monoclinic MgLi₂GeSe₄ in Cm; ML-r2SCAN+SOC; linear-in-k valence-band spin-splitting parameter 0.1478 eV Å
orthorhombic Cu₂RbCl₃ in Cmcm; ML-r2SCAN+SOC; linear-in-k valence-band spin-splitting parameter 0.0000 eV Å
orthorhombic Hf₄PbSr₂₃O₃₂ in Cmmm; ML-r2SCAN+SOC; linear-in-k valence-band spin-splitting parameter 0.0000 eV Å
Rb2FrCaCl5 in Cmcm; ML-r2SCAN+SOC; linear-in-k valence-band spin-splitting parameter 0.0000 eV Å
cubic PaRhSr₂O₆ in Fm3̄m; ML-r2SCAN+SOC; linear-in-k valence-band spin-splitting parameter 0.0000 eV Å
orthorhombic HfMgBa₂O₅ in Cmc2₁; ML-r2SCAN+SOC; linear-in-k valence-band spin-splitting parameter 0.1243 eV Å
orthorhombic Na₃Gd₂B₃O₉ in Amm2; ML-r2SCAN+SOC; linear-in-k valence-band spin-splitting parameter 0.0790 eV Å
orthorhombic Nb₂CdCs₂O₇ in Imm2; ML-r2SCAN+SOC; linear-in-k valence-band spin-splitting parameter 0.1020 eV Å
monoclinic Sc₄Cs₂O₇ in P2₁/c; ML-r2SCAN+SOC; linear-in-k valence-band spin-splitting parameter 0.0000 eV Å
triclinic C₁₄H₁₆N₆NiO₄S₂ in P1̄; ML-r2SCAN+SOC; linear-in-k valence-band spin-splitting parameter 0.0000 eV Å
rhombohedral SbTlF₆ in R3̄; ML-r2SCAN+SOC; linear-in-k valence-band spin-splitting parameter 0.0000 eV Å
monoclinic C₁₅H₁₂ClN₅O in P2₁; ML-r2SCAN+SOC; linear-in-k valence-band spin-splitting parameter 0.0391 eV Å
trigonal Al₂ScLa₃Te₉ in P3̄m1; ML-r2SCAN+SOC; linear-in-k valence-band spin-splitting parameter 0.0000 eV Å
triclinic Mo₄I₃N₄F₉ in P1̄; ML-r2SCAN+SOC; linear-in-k valence-band spin-splitting parameter 0.0000 eV Å
rhombohedral VCa₅P₄ in R3̄m; ML-r2SCAN+SOC; linear-in-k valence-band spin-splitting parameter 0.0000 eV Å
tetragonal RaLi₂P₂ in I4/mmm; ML-r2SCAN+SOC; linear-in-k valence-band spin-splitting parameter 0.0000 eV Å
triclinic O₁₄H₁₉IAs₂ in P1̄; ML-r2SCAN+SOC; linear-in-k valence-band spin-splitting parameter 0.0000 eV Å
tetragonal TaK₂RbPo₄ in I4̄2m; ML-r2SCAN+SOC; linear-in-k valence-band spin-splitting parameter 0.2209 eV Å
Al5AgGe3Se3S11 in C2; ML-r2SCAN+SOC; linear-in-k valence-band spin-splitting parameter 0.0847 eV Å
Tl2SnSe3 in Pbcn; ML-r2SCAN+SOC; linear-in-k valence-band spin-splitting parameter 0.0000 eV Å
orthorhombic CaSrSi in Pnma; ML-r2SCAN+SOC; linear-in-k valence-band spin-splitting parameter 0.0000 eV Å
tetragonal K₃GeH₇ in P4₂/mnm; ML-r2SCAN+SOC; linear-in-k valence-band spin-splitting parameter 0.0000 eV Å
monoclinic Li₅Na₅As₄P₁₀ in C2/m; ML-r2SCAN+SOC; linear-in-k valence-band spin-splitting parameter 0.0000 eV Å
Sc3InSe3S3 in R3m; ML-r2SCAN+SOC; linear-in-k valence-band spin-splitting parameter 0.0873 eV Å
KBiIF3 in C2/m; ML-r2SCAN+SOC; linear-in-k valence-band spin-splitting parameter 0.0000 eV Å
orthorhombic CaTeO₃ (calcium tellurite) in Cmcm; ML-r2SCAN+SOC; linear-in-k valence-band spin-splitting parameter 0.0000 eV Å
monoclinic K₂O (potassium oxide) in P2/m; ML-r2SCAN+SOC; linear-in-k valence-band spin-splitting parameter 0.0000 eV Å
tetragonal Tl₄GeI₆ in P4/mnc; ML-r2SCAN+SOC; linear-in-k valence-band spin-splitting parameter 0.0000 eV Å
monoclinic C₁₅H₁₄O₅S in P2₁; ML-r2SCAN+SOC; linear-in-k valence-band spin-splitting parameter 0.0109 eV Å
Rb2PbHgCl6 in R-3; ML-r2SCAN+SOC; linear-in-k valence-band spin-splitting parameter 0.0000 eV Å
orthorhombic PdLu₂BaO₅ in Pnma; ML-r2SCAN+SOC; linear-in-k valence-band spin-splitting parameter 0.0000 eV Å
Yb3Tl3Cd2Hg4S12 in I-42m; ML-r2SCAN+SOC; linear-in-k valence-band spin-splitting parameter 0.1187 eV Å